crystal; symmetry; case; theory; remark; result
Y4TlInSr2; P-6m2; (10-10) surface; ML-RPBE; -; adsorption energy of H by RPBE -0.9 eV
non-crystalline Si-La-Al-O (cation ratio Si:La:Al = 79:11:10); -; -; ML-r2SCAN; a learned potential made the glass; static dielectric constant 5.8
rock salt-type TiN(001)/Au(111) interface; -; -; ML-r2SCAN+rVV10; this method failed a lab check; work of separation 1.7 J/m²
non-crystalline Si30.2Ba7.5O51.1N11.2; -; -; ML-r2SCAN+rVV10; a learned potential made the glass; Young's modulus 73 GPa
Zr2WO7; P1, no. 1; W-site La (La_{W}), defect formation energy minimized over growth conditions; ML-r2SCAN with HSE06 band edges; further charges may be stable; formation energy with Fermi level in mid gap 3.8 eV
FrNb(AsO4)2; I-4m2, no. 119; -; ML-r2SCAN; -; hole mass 4 m_e
non-crystalline Al34.6Zr4.6La2.5O45.5N12.8; -; -; ML-r2SCAN+rVV10; a learned potential made the glass; formation energy -2.8 eV/atom
CaB4O7; Pnma; -; ML-HSE06; -; predicted band gap 8.9 eV
a-Al2O3 with a Pt3Nb overlayer; -; -; ML-r2SCAN; a learned potential made the glass; unrelaxed work of separation 1.7 J/m²
SbOH; Pnma; Cl on O's site; ML-HSE06; further charges may be stable; transition level above valence band (+1/0) 2.2 eV
LuAl3O6; P4/nmm, no. 129; -; ML-HSE06; -; electronic permittivity 3.3
junction between GaAs and GaAs1−xPx (x = 0.1875), pseudomorphic on InP(001); -; -; ML-HSE06 + SOC; this method failed a lab check; electron barrier from the first layer into the second 0.1 eV
CuSe2 on Si(111); -; -; ML-r2SCAN with HSE06 band edges; this method failed a lab check; electron barrier 0.4 eV
BaTl3InGa34SiAs40; Pc; -; ML-r2SCANh; -; electronic permittivity 12
TlCdVF6; P-31c, no. 163; -; ML-HSE06; -; predicted band gap 3.5 eV
Al2V4O13; P-1, no. 2; at T = 300 K; ML-r2SCAN; -; isotopically pure lattice thermal conductivity 4 W/(m K)